All values below are estimates from a machine-learned model of what the named method would give, not calculations or measurements. Some random noise has been added.

Based on estimated DFT (r2SCAN), the dopant segregation energy for In occupying one Si site at the Mg2La (relaxed from COD 2206344)/Si(111) interface (remark: an idealized interface) is estimated at -1.4 eV.
Estimated segregation energy (final minus initial energy as the dopant leaves the semiconductor interior for the best interface site) for Na at an interstitial site at the interface that SiGe(001) forms with Pt3Si (cementite type) (remark: an idealized interface) (estimated DFT (r2SCAN)): -1.18 eV.
For the segregation energy per atom (most stable interface position minus a position inside the semiconductor) for a single Sb atom replacing Si at the buried interface of Er5Si3-covered Si(111) (remark: an idealized interface), the estimated DFT (r2SCAN) value is -1.91 eV.
The estimated DFT (r2SCAN) dopant segregation energy for P occupying one Ge site located at the Ge(001)/LaIr2 boundary (remark: an idealized interface) is -1.49 eV.
Result for the Co(Ge)–Nb(i) complex in α-quartz GeO2 (P3121), estimated hybrid DFT (HSE06) level, complex binding energy for neutral pair from neutral constituents (energy released on pairing): 6.39 eV.
For a system consisting of the Bi(0001)/HfO2(110) (polar orthorhombic hafnia structure) interface with Si at a coverage of 1 ML (remark: this method failed a lab check: a work of adhesion's change between two substrates), the estimated r²SCAN+rVV10 relaxed work of separation (impurity left on the energetically preferred surface) is 1.0 J/m2.
When a vacant site bordered by three As and one Te in substitutional positions in diamond-cubic germanium (No. 227) is treated with estimated hybrid DFT (HSE06), the full dissociation energy (cost of separating the cluster into a vacancy and individual dopants, all neutral) is about 6.67 eV.
Estimated DFT (r2SCAN) predicts the relaxed work of separation (impurity left on the energetically preferred surface) for the interface between Ag(001) and GeO2(100) (rutile structure) containing 9.2 atoms/nm² of H (remark: not checked against measurements) to be about 0.15 J/m2.
The segregation energy per dopant atom obtained with estimated DFT (r2SCAN) for the Fe interstitial at the boundary between SiGe(110) and a film of CoSi2 (remark: an idealized interface) is -2.83 eV.
For a defect pair of substitutional Be on the Ga site and a Ni interstitial in GaSb-I, the estimated hybrid DFT (HSE06) binding energy (positive if they attract) (between neutral defects) is 0.91 eV.
According to estimated DFT (r2SCAN), the work of separation (relaxed, with the impurity staying on whichever surface gives the lower energy) for an interface holding Cl at 1.14 monolayer coverage between Bi(0001) and Ti-ended TiB2(0001) (aluminium diboride type) (remark: not checked against measurements) equals 0.1 J/m2.
